Approximate values from a learned model for real and hypothetical materials:

With ML-HSE06 on a learned potential's paths, we obtain for diffusion of interstitial K in K$_{8}$TaNb$_{7}$O$_{24}$ (space group R3) (ion charge: 1, path: the easiest) a barrier height for migration of 0.51 eV. With ML-r2SCAN+rVV10 with HSE06 band edges, we obtain for C2/c Li3TaO4(001) on P42/mnm SnO2(100) a valence band step from SnO$_{2}$ to Li$_{3}$TaO$_{4}$ of 0.07 eV. With ML-r2SCAN with HSE06's shift, we obtain for melt-quenched amorphous B$_{2}$O$_{3}$–ZrO$_{2}$–SiO$_{2}$ (43.9 mol% B$_{2}$O$_{3}$, 28.8 mol% ZrO$_{2}$, 27.3 mol% SiO$_{2}$) (remark: a learned potential made the glass; this method failed a lab check) a predicted Tauc gap energy E$_{T}$ of 5.95 eV. With ML-r2SCAN+rVV10, we obtain for CuGaSe$_{2}$ (110) (space group I$\bar{4}$2d) an E$_{vac}$ − E$_{VBM}$ of 5.27 eV. With ML-r2SCAN meta-GGA, we obtain for Nb$_{3}$Cr$_{2}$Ru (space group P4/mmm) a shear modulus μ of 78 GPa. With ML-r2SCAN meta-GGA, we obtain for the N impurity in Ru at T = 450 K a free energy of solute segregation to grain boundaries of -1.19 eV. With ML-r2SCAN+rVV10, we obtain for amorphous Ta55Mg25Ti20 oxide (remark: a learned potential made the glass) a Young's modulus E of 105 GPa. Calculations on Ra$_{4}$GeSnB$_{4}$O$_{14}$ (space group P1) with ML-r2SCAN meta-GGA yield a static k value of 9.9.